Surrogate-model predictions

Compound  Symmetry  System  Method  Binding energy (positive if they attract) (between neutral defects) [eV]
monoclinic hafnium oxide  P21/c  complex of copper in an interstitial position and beryllium in an interstitial position  ML-estimated HSE06  0.61